Q: What does ML-r²SCAN give for Cr₁₈Fe₂Ru₃Pt₃W₁₆ [No. 123]?
A: The predicted band gap is 0.00 eV.

Q: What does ML-r²SCAN+rVV10 give for P₂H₂₂C₃₄NF₁₀ [No. 2]?
A: The predicted band gap is 1.04 eV.